Learned estimates of DFT results for real and hypothetical materials.

With ML-r²SCAN, we obtain for chalcopyrite MgP2Sn (calculated at 300 K) an isotopically pure lattice thermal conductivity of 21 W/(m K).
With ML-r2SCAN+U+rVV10, we obtain for the (10-10) surface of Cr9O14 (space group R32) an ionization potential of 5.4 eV.
With ML-HSE06, we obtain for the (102) surface of CaAgSF (space group P4/nmm) (from the bulk band edges) an ionization potential of 5.2 eV.
Calculations on Ta4AlC2 (space group P-3m1) with ML-r²SCAN yield a predicted electronic band gap of 0.0 eV.
With ML-r2SCAN and r2SCAN+rVV10, we obtain for BaO12Sb6Sr2 (space group #5) a clamped-ion dielectric permittivity ε(∞) of 4.1.
With ML-HSE06, we obtain for C16H39NaZr6Si3 (space group #146) a predicted electronic band gap of 3.2 eV.
Calculations on non-crystalline SiInGaSrON (17.4 at.% Si, 9.5 at.% In, 7.5 at.% Ga, 7 at.% Sr, 41 at.% O and 17.6 at.% N) with ML-r2SCAN+rVV10 (remark: a learned potential made the glass) yield a formation energy of -2.1 eV atom⁻¹.
With ML-r²SCAN, we obtain for Ca11Cl2GeNb4O22 (space group #2) a hole mass of 9 mₑ.
Calculations on a-Zr-Ni-Au-Si (27 at.% Ni, 22 at.% Au and 10 at.% Si, balance Zr) with ML-r²SCAN (remark: a learned potential made the glass) yield a formation energy of -0.5 eV atom⁻¹.
Calculations on HfPd7Si2 (space group I4/mmm) with ML-r²SCAN yield a shear modulus μ of 68 GPa.
Calculations on Ag4CeO12PbSe2 (space group #71) with ML-r²SCAN yield a hole mass of 3.1 mₑ.
With ML-r2SCAN+rVV10 with HSE06 band edges, we obtain for CaMg2N2(0001) grown on c-BN(110) a VBO (CaMg2N2 relative to BN) of 2.0 eV.
With ML-r²SCAN, we obtain for terbium(III) selenide (space group #62) (remark: without LO-TO splitting) an ω_max(Γ) of 220 1/cm.
With ML-r²SCAN, we obtain for a neutral gallium vacancy in Au2Ba3Ga3 (space group #63) (Ga-rich conditions) a defect formation energy of 0.8 eV.
With ML-r²SCAN, we obtain for IrCd on an a-ZrO2 substrate (remark: a learned potential made the glass; this method failed a lab check) a metal gate effective work function of 4.0 eV.
With ML-r²SCAN, we obtain for Cu7Ir9Mo2Sn5 (space group #123) an intraband plasma frequency of 3.4 eV.
With ML-r²SCAN, we obtain for Ge5S15Se6Zn9Zr3 (space group #12) (remark: without LO-TO splitting) an ω_max(Γ) of 356 1/cm.
Calculations on Ag3O8P2 (space group #14) (calculated at 300 K) with ML-r²SCAN yield an isotopically pure lattice thermal conductivity of 2.3 W/(m K).
Calculations on interstitial hydrogen in AsB2P (space group #6) with ML-HSE06 (remark: further charges may be stable) yield an acceptor level (-1/0) above Ev of 1.0 eV.
With ML-HSE06, we obtain for GeLi3S7Sb3 (space group #156) a predicted electronic band gap of 1.4 eV.
With ML-r²SCAN, we obtain for a (101) slab of Dy5O7 (space group #12) an E_surf of 1.1 J/m².
With ML-r²SCAN, we obtain for a (011) slab of CoFe3Si4 (space group #4) an E_surf of 2.2 J/m².
With ML-r²SCAN, we obtain for Mo2Pt3Rh3 (space group #187) a predicted electronic band gap of 0.0 eV.
Calculations on a (001) slab of Ag2As8Mn3PtRh (space group #61) with ML-RPBE yield a DFT (RPBE) adsorption energy for H* of 0.1 eV.